Surrogate-model predictions

At the ML-HSE06 level, one F atom in an interstitial position and substitutional P on the In site side by side in cubic InP (space group F-43m) (remark: shallow levels aren't counted) shows a ε(+1/-1) referenced to the valence band edge of 1.24 eV.